Q: What does ML-r2SCAN+rVV10 with HSE06 band edges give for P4/nmm AgLaOS(001) on R3c BiFeO3(11-20)?
A: The valence band offset of AgLaOS with respect to BiFeO₃ is 1.4 eV.

Task: estimate the ML-r2SCAN+rVV10 with HSE06 band edges result for a film of I4/m CsAgO (110) on P-3m1 SrMg₂As₂ (10-11).
Answer: valence band offset of CsAgO with respect to SrMg₂As₂ -2.1 eV

Q: What does ML-r2SCAN+rVV10 with HSE06 band edges give for a film of F-43m YNiBi (110) on Fm-3m CaO (100)?
A: The valence band offset of YNiBi with respect to CaO is 3.6 eV.

Q: What does ML-r2SCAN+rVV10 with HSE06 band edges give for a film of P-3m1 MgI₂ (0001) on F-43m InP (111)B, lattice match 2?
A: The valence band offset of MgI₂ with respect to InP is -2.3 eV.